Rough figures, taken from calculations and perturbed at random.

When V_Cu-mediated Ni_Cu diffusion in fcc copper is treated with approximate r2SCAN meta-GGA, the E_mig for 3D diffusion is 0.93 eV.
For the barrier to migration along the (0 0 1) plane for interstitial Mn (Mn_i) diffusion in 4H-carborundum (charge state +1) (remark: The lowest form's or the saddle's largest moves, in the smaller cell and then in HSE06, add up to over 0.8 Å, so HSE06's value is less sure; At the highest saddle the closed shell isn't the lowest electronic state; If the spin changes on the way, to 2 unpaired electrons, the barrier in r2SCAN in the smaller cell could be as low as 3.01 eV; If the spin changes on the way, to 4 unpaired electrons, the barrier in r2SCAN could be as low as 2.41 eV; If the spin changes on the way, to 4 unpaired electrons, the barrier in HSE06 could be as low as 2.28 eV), the approximate HSE06 hybrid DFT value is about 3.6 eV.
Modelling Fe migration by the vacancy mechanism in Y2O3 (Ia-3, bixbyite, on Y's site, paired with a vacancy of Y, charge -3, unpaired electrons: 5) with approximate HSE06 hybrid DFT, one finds that the E_mig for 3D diffusion is about 1.76 eV.
For interstitial W (W_i) diffusion in corundum aluminum(III) oxide (charge state +2, unpaired electrons: 2) (remark: 1 of the search's elastic bands or relaxations gave no result, which could hide a lower path), we find the approximate r2SCAN meta-GGA migration energy (Em) parallel to [0 0 1] to be 3.85 eV.
Density functional theory with approximate HSE06 hybrid DFT puts the E_mig for 3D diffusion for B migration by the interstitial mechanism in GaAs (F-43m, zinc-blende, charge +1) at about 0.71 eV.
At the approximate r2SCAN meta-GGA level, the E_mig for 3D diffusion for V_N-mediated O_N diffusion in zinc blende boron nitride (charge state +2) (remark: The guest and the vacancy have formal charges of one sign, so they may repel, and be kept together only by the definition) is about 7.3 eV.
At the approximate r2SCAN meta-GGA level, the E_mig for 3D diffusion for interstitial Na (Na_i) diffusion in zinc blende gallium monoarsenide (charge state +1) is about 0.8 eV.
Property: E_mig for 3D diffusion; system: N migration by the vacancy mechanism in SiC (F-43m, 3C, on C's site, paired with a vacancy of C, charge +1); approximate HSE06 hybrid DFT value: 4.2 eV.
Checked the approximate r2SCAN meta-GGA E_mig for 3D diffusion for Ni migration by the interstitial mechanism in CaF2 (Fm-3m, fluorite-type, charge 0) and got about 0.90 eV.
For interstitial Mn (Mn_i) diffusion in monoclinic zirconium(IV) oxide (charge state +2, unpaired electrons: 3) (remark: If the spin changes on the way, to 5 unpaired electrons, the barrier in r2SCAN could be as low as 2.84 eV; If the spin changes on the way, to 5 unpaired electrons, the barrier in HSE06 could be as low as 2.46 eV), we find the approximate r2SCAN meta-GGA migration energy (Em) parallel to [1 0 1] to be about 2.20 eV.
In the case of interstitial As (As_i) diffusion in bixbyite scandium sesquioxide (charge state +5) (remark: r2SCAN's barrier changed by -0.57 eV from the smaller supercell to the larger, so it may not be converged in the cell's size), the E_mig for 3D diffusion from approximate HSE06 hybrid DFT is 1.5 eV.
The predicted E_mig for 3D diffusion for V_Ta-mediated Ag_Ta diffusion in rock salt tantalum(IV) carbide (remark: The lowest form has the vacancy as far from the guest as the definition allows, so they may repel, and be kept together only by the definition), using approximate r2SCAN meta-GGA, is 4.71 eV.
In this work, the migration energy (Em) parallel to [0 0 1] for interstitial Fe (Fe_i) diffusion in polar orthorhombic hafnium(IV) oxide (charge state +3, unpaired electrons: 1) (remark: If the spin changes on the way, to 5 unpaired electrons, the barrier in r2SCAN could be as low as 2.20 eV; If the spin changes on the way, to 5 unpaired electrons, the barrier in HSE06 could be as low as 2.04 eV; If the spin changes on the way, to 3 unpaired electrons, the barrier in r2SCAN in the smaller cell could be as low as 2.30 eV) at the approximate HSE06 hybrid DFT level is about 3.65 eV.
The predicted migration energy (Em) parallel to [0 0 1] for interstitial Au (Au_i) diffusion in β-trisilicon tetranitride (charge state -1), using approximate HSE06 hybrid DFT, is about 0.4 eV.
Property: E_mig for 3D diffusion; system: interstitial F (F_i) diffusion in ordered zinc blende SiGe (charge state -1); approximate HSE06 hybrid DFT value: 0.7 eV.
For interstitial Br (Br_i) diffusion in ordered ferroelectric hafnium zirconate (charge state -1) (remark: In r2SCAN a form with the displaced host atom further from the guest, or the host further rearranged, lies up to 0.6 eV below the lowest compact form), we find the approximate r2SCAN meta-GGA migration energy (Em) parallel to [1 0 0] to be 1.2 eV.
Applied to interstitial Pd (Pd_i) diffusion in ordered zinc blende InGaAs2 (charge state 0), approximate r2SCAN meta-GGA gives the barrier to migration along the (0 0 1) plane as 0.38 eV.
